ML estimates for known or invented materials (not calculations):

monolayer PtS2 on Ni(100) by ML-r2SCAN+rVV10 => ideal work of separation (unrelaxed) 2.09 J/m2
bcc aluminum, dilute solid solution of silver by ML-r2SCAN => heat of solution ΔH_sol from the pure element 0.23 eV
CaAl2S4 [Fddd] by ML-r2SCAN => static dielectric constant 9.4
Tl(0001) on Re-ended ReB2(0001) (rhenium diboride structure) by ML-r2SCAN+rVV10 (remark: this method failed a lab check) => work of separation 2.05 J/m2
junction between InxGa1−xAs (x = 0.125) and Al0.0625Ga0.9375As0.4375P0.5625 on a (001) Al0.125Ga0.875As substrate by ML-HSE06+SOC (remark: this method failed a lab check) => conduction band offset (second layer relative to the first layer) 0.40 eV
Li2O9Ta2Te [No. 161] by ML-r2SCAN0 => high-frequency dielectric constant 3.90
NaPb5Pd3 [No. 191], (0001) surface plane by ML-r2SCAN => surface energy σ 0.35 J/m2
amorphous zinc aluminum indium oxide (Al/(Zn+Al+In) = 0.37, In/(Zn+Al+In) = 0.15) by ML-r2SCAN+rVV10 (remark: a learned potential made the glass) => ΔE_f -2.25 eV atom⁻¹
NSc2Y [No. 166], (01-18) surface plane by ML-RPBE => ΔE_OH* (RPBE) -2.60 eV
1L-PbI2/HfSiS interface by ML-r2SCAN+rVV10 with HSE06 band edges (remark: this method failed a lab check) => n-type barrier height 0.48 eV
crystalline MoAlC2 deposited on a-Al2O3, with 4.5 O/nm² at the interface by ML-r2SCAN (remark: a learned potential made the glass) => work of separation W_sep without relaxation 2.42 J/m2
amorphous Ni76Si24 oxide by ML-r2SCAN+rVV10 (remark: a learned potential made the glass) => ΔE_f -2.01 eV atom⁻¹
amorphous Se-Ge-Si (35 at.% Ge and 9 at.% Si, balance Se) by ML-r2SCAN+D3 (remark: a learned potential made the glass) => estimated band gap excluding tail states 1.71 eV
YGa6/4H-SiC(000-1) interface by ML-r2SCAN => energy per unit interface area 1.42 J/m2
amorphous Sr32Ge31Fe30La7 oxide by ML-r2SCAN (remark: a learned potential made the glass) => static relative permittivity ε_r 12.2
CuFeGdNi [No. 160] by ML-r2SCAN => estimated E_g 0.00 eV